Machine-learning estimates, not calculations

## hexagonal GeO₂, P dopant on a Ge site adjacent to a Mg dopant on a Ge site
ML-hybrid DFT (HSE06) results
remark: shallow levels aren't counted
(+2/+1) level relative to the valence band maximum: 0.33 eV

## rutile TiO₂ (P4₂/mnm), interstitial Bi (Biᵢ) diffusion, 3+ charge state
estimated hybrid DFT (HSE06) results
migration barrier: 1.66 eV

## 4H-SiC (P63mc), Ag on C's site next to As on Si's site
estimated hybrid DFT (HSE06) results
remark: shallow levels aren't counted
(0/-1) level relative to the valence band maximum: 1.7 eV

## wurtzite GaN (P6₃mc), Na interstitial adjacent to the Be interstitial
surrogate hybrid DFT (HSE06) results
binding energy (positive = bound) for n-type limit, EF = Ec: -0.13 eV

## corundum Al₂O₃ (R3̄c), interstitial Bi (Biᵢ) diffusion, 1- charge state
ML-estimated DFT (r2SCAN) results
migration barrier: 1.36 eV

## 2H-MoS2 (P63/mmc), Mg on Mo's site next to a vacancy of Mo
ML-estimated hybrid DFT (HSE06) results
binding energy (positive = bound) for (Mg_Mo-V_Mo)[-1] formed from Mg_Mo[0] + V_Mo[-1]: 1.98 eV

## tetragonal rutile SnO₂, Zn dopant on a Sn site adjacent to a Be dopant on a Sn site
surrogate hybrid DFT (HSE06) results
binding energy (positive = bound) for (Be_Sn-Zn_Sn)[-2] formed from Be_Sn[-1] + Zn_Sn[-1]: 0.9 eV

## zinc-blende InP (F-43m), As on In's site next to interstitial K
estimated hybrid DFT (HSE06) results
remark: shallow levels aren't counted
(+2/+1) level relative to the valence band maximum: 0.35 eV

## monoclinic HfO₂ (P2₁/c), Ti dopant on a Hf site adjacent to an As dopant on a Hf site
estimated hybrid DFT (HSE06) results
binding energy (positive = bound) for (As_Hf-Ti_Hf)[-1] formed from As_Hf[-1] + Ti_Hf[0]: 0.2 eV

## α-quartz SiO2 (P3221), Y on Si's site next to interstitial N
estimated hybrid DFT (HSE06) results
remark: shallow levels aren't counted
(0/-1) level relative to the valence band maximum: 4.17 eV

## C (Fd-3m), Be on C's site next to Be on C's site
estimated hybrid DFT (HSE06) results
remark: shallow levels aren't counted
(0/-1) level relative to the valence band maximum: 1.9 eV

## CaF2 (Fm-3m), vanadium migration by the interstitial mechanism, fluorite-type, charge +5
surrogate hybrid DFT (HSE06) results
migration barrier: 2.34 eV